Estimates for ideal, clean interfaces

Formula & Functional & Remark & Ideal work of separation [J/m^2] \\
\hline
ZrN (100) grown on AlGaN2 (010) [wurtzite (10-10)] & ML-r2SCAN+rVV10 & this method failed a lab check: work of separation & 1.8 \\
NbO (110) (niobium monoxide type)–Cu3Au (111) interface & ML-r2SCAN+rVV10 & this method has passed no lab check, and failed one on pairs that react & 3 \\
MnBi (10-10) grown on β-W (100) & ML-r2SCAN+rVV10 & - & 2.9 \\
KBr (100) grown on Ca3AsN (100) & ML-r2SCAN+rVV10 & - & 0.3 \\
P6/mmm TiB2(10-11) on Fd-3m Ti2C(110) & ML-r2SCAN+rVV10 & - & 4.4 \\
Fm-3m ScN(100) on Pca21 ZrO2(100) & ML-r2SCAN+rVV10 & - & 1.7 \\
V3Ge (111) grown on HfTe5 (010) & ML-r2SCAN+rVV10 & - & 2 \\
Pnma PtSi(100) on P63/mmc YCuO2(10-10) & ML-r2SCAN+rVV10 & this method failed a lab check: work of separation & 1.5 \\
Fm-3m Al(100) on Fd-3m Si(110) & ML-r2SCAN+rVV10 & this method failed a lab check: work of separation & 2.1 \\
Fm-3m ZrN(100) on F-43m ScPtSb(110) & ML-r2SCAN+rVV10 & this method failed a lab check: work of separation & 1.7 \\
NiO (100) grown on Mg3NF3 (100) & ML-r2SCAN+rVV10 & - & 2.3 \\
Ru (10-10) grown on CaNb2O4 (010) & ML-r2SCAN+rVV10 & this method failed a lab check: work of separation & 1.6 \\
HfTe5 (010) grown on NaTmS2 (0001) & ML-r2SCAN+rVV10 & this method failed a lab check: work of separation & 0.4 \\
FeNi3 (111) grown on RuAl (110) & ML-r2SCAN+rVV10 & - & 4.4 \\
TiSi2 (001) [Fddd] grown on Pd (111) & ML-r2SCAN+rVV10 & - & 4.9 \\
SrNbO3 (100) grown on Si (100) & ML-r2SCAN+rVV10 & this method failed a lab check: work of separation & 2.6 \\